Estimates for ideal, clean interfaces

Pm3̄m HfIr₃(100)/R3̄m Ba₃Nb₂O₈(011̄2) stack by estimated r2SCAN+rVV10 (remark: this method failed a lab check: work of separation) -> work of separation 1.4 J/m²